Au(100) contact to ZrS$_2$ monolayer by ML-r²SCAN+rVV10 with HSE06 band edges (remark: this method failed a lab check) => E$_c$ − E$_F$ at the interface 0.36 eV
P4/mmm TiAlN2(001) [rock salt (100)] on P63/mmc GaS(0001) by ML-r²SCAN+rVV10 with HSE06 band edges (remark: this method failed a lab check) => E$_c$ − E$_F$ at the interface 0.45 eV
CaMg5Au2 (space group Immm), neutral Ca vacancy, Ca-rich by ML-DFT-r2SCAN => defect formation enthalpy ΔH$_f$ 2.35 eV
amorphous C78H14W8 at 1.926 g/cm³ by ML-r²SCAN+rVV10 (remark: a learned potential made the glass) => energy of formation from the elements 0.41 eV per atom
Pt$_2$CaO$_4$(211) surface (space group I4$_1$/a) by ML-DFT-r2SCAN => surface formation energy 1.25 J/m^2
Zn$_5$Nb$_3$ (space group I4/mmm) by ML-DFT-r2SCAN => estimated band gap 0.00 eV
RuO$_2$(110) contact to SnO monolayer by ML-r²SCAN+rVV10 with HSE06 band edges (remark: this method failed a lab check) => E$_c$ − E$_F$ at the interface 2.32 eV
RuFeTcSi (space group F$\bar{4}$3m) by ML-DFT-r2SCAN => elastic shear modulus 116 GPa
P42/mnm MoO2(001) on Fm-3m MgO(100) by ML-r²SCAN+rVV10 with HSE06 band edges (remark: this method failed a lab check) => E$_c$ − E$_F$ at the interface 3.39 eV
Li$_3$As$_{11}$ (space group R3) by ML-r²SCAN+rVV10 => bulk elastic modulus 23.3 GPa
barium zirconate (space group R3m), vacancy-mediated Ba self-diffusion, ion charge: 2, path: the easiest by ML-HSE06 on a learned potential's paths => barrier height for migration 4.04 eV
Zr$_2$Si contact to ZnTe(001) by ML-r²SCAN with HSE06 band edges (remark: this method failed a lab check) => E$_c$ − E$_F$ at the interface 1.19 eV
ordered NbAl$_{1.5}$In$_{0.5}$O$_5$ (space group P2$_1$) by ML-DFT-r2SCAN => hole effective mass 3.4 m₀
CdCu$_2$SiSe$_2$Te$_2$ (space group Fmm2), temp. 300 K by ML-DFT-r2SCAN => lattice thermal conductivity without isotope scattering 3.3 W m⁻¹ K⁻¹
Ga$_2$Al$_2$ZnAs$_4$Se(22$\bar{1}$) surface (space group Cm) by ML-r²SCAN+rVV10 => surface formation energy 0.85 J/m^2
amorphous Si88Al12 at 2.229 g/cm³ by ML-r²SCAN+rVV10 (remark: a learned potential made the glass) => energy of formation from the elements 0.23 eV per atom
In2Se5 (space group C2/m) by ML-r²SCAN+rVV10 => conduction-band effective mass 0.245 m₀
orthorhombic SiSe$_2$(010) on orthorhombic K$_2$PtS$_2$(001) by ML-r²SCAN+rVV10 with HSE06 band edges => valence band step from K$_2$PtS$_2$ to SiSe$_2$ -2.04 eV
strontium thioaluminate (space group P2$_1$/c), Sr self-interstitial by ML-DFT-HSE06 (remark: further charges may be stable) => (+/0) donor level above the valence band 3.99 eV
AlSr$_3$As$_3$ (space group Cmce), As vacancy, at the chemical potential limit most favorable to the defect by ML-r²SCAN+rVV10 with HSE06 band edges (remark: further charges may be stable) => ΔH$_f$ (E$_F$ = E$_{VBM}$ + E$_g$/2) 1.03 eV
VS$_2$ contact to MoS$_2$ monolayer by ML-r²SCAN+rVV10 => ideal work of separation (unrelaxed) 0.33 J/m^2
non-crystalline GaNH (atomic ratio Ga:N:H = 75:16:9, ρ = 2.413 g/cm³) by ML-r²SCAN+rVV10 (remark: a learned potential made the glass) => E-modulus 111 GPa
amorphous Zn42S34Si24 oxide by ML-DFT-r2SCAN (remark: a learned potential made the glass) => static relative permittivity ε$_r$ 6.71
Ni$_{18}$CaS$_4$O$_{40}$ (space group P1) by ML-r²SCANh => formation energy from the elements -1.27 eV per atom
Mg3Rh2Pd (space group Cmmm), (010) surface by ML-DFT-r2SCAN => NH$_3$ adsorption energy (r2SCAN) -0.88 eV
Ni3Si3B2 (space group P-1) by ML-DFT-r2SCAN => estimated band gap 0.00 eV
Mo$_2$Si$_3$(112) surface (space group I4/mmm) by ML-r²SCAN+rVV10 => work function Φ 4.51 eV
Cu(110) contact to antimonene monolayer by ML-r²SCAN+rVV10 with HSE06 band edges (remark: this method failed a lab check) => E$_c$ − E$_F$ at the interface 0.67 eV
HfZnCu$_2$Te$_4$ (space group I$\bar{4}$), H interstitial by an ML model of the study of a defect (r²SCAN, against HSE06's band edges) (remark: further charges may be stable) => defect formation energy at mid-gap under the most favorable growth conditions 1.50 eV
OsMn$_2$Ge(110) surface (space group F$\bar{4}$3m) by ML-DFT-r2SCAN => work function Φ 4.53 eV
PdMgP2O7 (space group P-1) by ML-r²SCAN+U (remark: without LO-TO splitting) => top zone-centre optical mode 1218 cm⁻¹
CdAg$_2$GeTeSe$_3$ (space group Cm), I incorporated on the Se sublattice by ML-DD-RSH-CAM (remark: further charges may be stable) => (+/0) donor level above the valence band 0.87 eV